Calculated results with some random noise added

wurtzite GaN, Be substituting for Ga next to Li at a site normally held by Ga / approximate HSE06 (remark: the host may rearrange around Be_Ga–Li_Ga(0)) / distance of the 0/-2 level below the conduction band: 1.71 eV
silicon, 1NN complex of a single P atom replacing Si with substitutional C on the Si site / approximate HSE06 / depth of the 0/-1 level below the CBM: 0.8 eV
2H-AlN, complex of Zr substituting for Al and Zr in place of one Al atom / approximate HSE06 / transition level below conduction band (-1/-2): -0.28 eV
α-quartz SiO2, nearest-neighbor pair of a V_Si vacancy and substitutional Zr on the Si sublattice / approximate HSE06 (remark: Zr_Si–v_Si(-2) can rearrange into a lower defect; Zr_Si–v_Si(-2) may not be converged; Zr_Si–v_Si(-4) can rearrange into a lower defect; Zr_Si–v_Si(-4) has rearranged away from the named sites; Zr_Si–v_Si(-4) may not be converged; Zr_Si–v_Si can rearrange into a lower defect) / -2/-4 transition level relative to the CBM (downward): 1.42 eV